- Rb2Pt7 (space group P-3m1): ML-DFT-r2SCAN ρ<sub>0λ</sub> product 17.6 ×10⁻¹⁶ Ω m²
- Sr2Pd6Ge (space group Fm-3m): ML-DFT-r2SCAN ρ<sub>0λ</sub> product 31.7 ×10⁻¹⁶ Ω m²
- Ba<sub>2</sub>Cd<sub>3</sub>SiCo<sub>4</sub> (space group P-4m2, tetragonal): ML-DFT-r2SCAN ρ<sub>0λ</sub> product 31.7 ×10⁻¹⁶ Ω m²
- Pd<sub>2</sub>InRh<sub>2</sub> (space group P-3m1, trigonal): ML-DFT-r2SCAN ρ<sub>0λ</sub> product 9.7 ×10⁻¹⁶ Ω m²
- Zn<sub>5</sub>Ga<sub>2</sub>Ge<sub>2</sub>Pt<sub>4</sub>Rh<sub>8</sub> (space group P-3m1, trigonal): ML-DFT-r2SCAN ρ<sub>0λ</sub> product 14.4 ×10⁻¹⁶ Ω m²
- PtAu<sub>4</sub>Si<sub>5</sub> (space group P4/mmm, tetragonal): ML-DFT-r2SCAN ρ<sub>0λ</sub> product 14.0 ×10⁻¹⁶ Ω m²
- La<sub>3</sub>PtMg (space group I4/mcm, tetragonal): ML-DFT-r2SCAN ρ<sub>0λ</sub> product 25.2 ×10⁻¹⁶ Ω m²
- Hf<sub>2</sub>Ti<sub>4</sub>Zn<sub>19</sub>Pd<sub>5</sub>Rh<sub>6</sub> (space group Amm2, orthorhombic): ML-DFT-r2SCAN ρ<sub>0λ</sub> product 23.2 ×10⁻¹⁶ Ω m²
- Hf<sub>4</sub>CaN<sub>2</sub> (space group Cmcm, orthorhombic): ML-DFT-r2SCAN ρ<sub>0λ</sub> product 22.1 ×10⁻¹⁶ Ω m²
- BaCaSn2 (space group P21/m): ML-DFT-r2SCAN ρ<sub>0λ</sub> product 57.5 ×10⁻¹⁶ Ω m²
- Y<sub>4</sub>InSnAu<sub>12</sub> (space group P-3m1, trigonal): ML-DFT-r2SCAN ρ<sub>0λ</sub> product 21.2 ×10⁻¹⁶ Ω m²
- Mg<sub>2</sub>Rh<sub>4</sub>Pt<sub>2</sub>B (space group I4/mmm, tetragonal): ML-DFT-r2SCAN ρ<sub>0λ</sub> product 9.0 ×10⁻¹⁶ Ω m²
- Ga<sub>3</sub>Rh<sub>2</sub>Au (space group I-4, tetragonal): ML-DFT-r2SCAN ρ<sub>0λ</sub> product 17.9 ×10⁻¹⁶ Ω m²
- RbSr<sub>4</sub>VFe<sub>2</sub>TcO<sub>13</sub> (space group P4mm, tetragonal): ML-r2SCAN+U ρ<sub>0λ</sub> product 124 ×10⁻¹⁶ Ω m²
- Ca2AgSn5 (space group I4mm): ML-DFT-r2SCAN ρ<sub>0λ</sub> product 17.3 ×10⁻¹⁶ Ω m²
- Ba<sub>8</sub>Ir<sub>2</sub>N (space group C2/m, monoclinic): ML-r2SCAN+rVV10 ρ<sub>0λ</sub> product 51.6 ×10⁻¹⁶ Ω m²
- TlTi3S6 (space group P-1): ML-DFT-r2SCAN ρ<sub>0λ</sub> product 53.8 ×10⁻¹⁶ Ω m²
- CaLa3 (space group R-3m): ML-DFT-r2SCAN ρ<sub>0λ</sub> product 23.3 ×10⁻¹⁶ Ω m²
- ZnGaMn (space group I4mm, tetragonal): ML-DFT-r2SCAN ρ<sub>0λ</sub> product 10.3 ×10⁻¹⁶ Ω m²
- Hf10Ga12AgPt (space group Pmm2): ML-DFT-r2SCAN ρ<sub>0λ</sub> product 26.6 ×10⁻¹⁶ Ω m²
- LaNiPdGa (space group R3m, rhombohedral): ML-DFT-r2SCAN ρ<sub>0λ</sub> product 11.9 ×10⁻¹⁶ Ω m²
- CaNb<sub>2</sub>Si<sub>2</sub> (space group I4/mmm, tetragonal): ML-DFT-r2SCAN ρ<sub>0λ</sub> product 17.7 ×10⁻¹⁶ Ω m²
- SrPd<sub>5</sub>Ge<sub>2</sub> (space group Immm, orthorhombic): ML-DFT-r2SCAN ρ<sub>0λ</sub> product 17.6 ×10⁻¹⁶ Ω m²
- Zn2Cu2Ni3Ag6Pd3 (space group Cmmm): ML-DFT-r2SCAN ρ<sub>0λ</sub> product 12.0 ×10⁻¹⁶ Ω m²